# Learned estimates of DFT results for possibly hypothetical materials

Ba0.5Ca0.5Hf0.25Ti0.75O3/LaGa0.5In0.5O3 on LaScO3(001) / an ML model of a dielectric-dependent hybrid + SOC (remark: this method failed a lab check) / electron barrier from Ba0.5Ca0.5Hf0.25Ti0.75O3 into LaGa0.5In0.5O3: 1.6 eV
β-Al1.5In0.5O3–β-AlGaO3 heterointerface (substrate: β-Al1.25Ga0.75O3(−201)) / an ML model of a dielectric-dependent hybrid + SOC (remark: this method failed a lab check) / electron barrier from β-Al1.5In0.5O3 into β-AlGaO3: 0.0 eV
β-Al0.75Ga1.25O3/β-Al0.5In0.25Ga1.25O3 on β-Al1.5Ga0.5O3(−201) / an ML model of a dielectric-dependent hybrid + SOC (remark: this method failed a lab check) / electron barrier from β-Al0.75Ga1.25O3 into β-Al0.5In0.25Ga1.25O3: -0.4 eV
PbHfO3–KTaO3 heterointerface (substrate: LaAlO3(001)) / an ML model of a dielectric-dependent hybrid + SOC (remark: this method failed a lab check) / electron barrier from PbHfO3 into KTaO3: -0.4 eV
BaSnO3–YIn0.5Lu0.5O3 heterointerface (substrate: PbTiO3(001)) / an ML model of a dielectric-dependent hybrid + SOC (remark: this method failed a lab check) / electron barrier from BaSnO3 into YIn0.5Lu0.5O3: 3.2 eV
Ba0.5Sr0.5HfO3–LaLuO3 heterointerface (substrate: LaScO3(001)) / an ML model of a dielectric-dependent hybrid + SOC (remark: this method failed a lab check) / electron barrier from Ba0.5Sr0.5HfO3 into LaLuO3: 1.4 eV
Y0.5Bi0.5LuO3/BaSnO3 on Ca0.5Pb0.5HfO3(001) / an ML model of a dielectric-dependent hybrid + SOC (remark: this method failed a lab check) / electron barrier from Y0.5Bi0.5LuO3 into BaSnO3: -2.5 eV
β-Al1.25Ga0.75O3–β-In0.25Ga1.75O3 heterointerface (substrate: β-Al1.5In0.25Ga0.25O3(010)) / an ML model of a dielectric-dependent hybrid + SOC (remark: this method failed a lab check) / electron barrier from β-Al1.25Ga0.75O3 into β-In0.25Ga1.75O3: -1.6 eV
β-Ga2O3–β-Al1.25In0.5Ga0.25O3 heterointerface (substrate: β-Al1.25In0.25Ga0.5O3(001)) / an ML model of a dielectric-dependent hybrid + SOC (remark: this method failed a lab check) / electron barrier from β-Ga2O3 into β-Al1.25In0.5Ga0.25O3: 0.4 eV
K0.5Ag0.5NbO3–BaSn0.25Ti0.75O3 heterointerface (substrate: CaHf0.5Sn0.5O3(001)) / an ML model of a dielectric-dependent hybrid + SOC (remark: this method failed a lab check) / electron barrier from K0.5Ag0.5NbO3 into BaSn0.25Ti0.75O3: 0.4 eV
Ba0.5Pb0.5HfO3/SrZr0.75Hf0.25O3 on PbSnO3(001) / an ML model of a dielectric-dependent hybrid + SOC (remark: this method failed a lab check) / electron barrier from Ba0.5Pb0.5HfO3 into SrZr0.75Hf0.25O3: 0.9 eV
BiInO3–K0.5Na0.5SbO3 heterointerface (substrate: BiInO3(001)) / an ML model of a dielectric-dependent hybrid + SOC (remark: this method failed a lab check) / electron barrier from BiInO3 into K0.5Na0.5SbO3: -2.6 eV